| compound | space group | theory | ε(0) |
|---|---|---|---|
| CdCu2SiSe2S2 | Fmm2 | ML-DFT (r2SCAN) | 10.4 |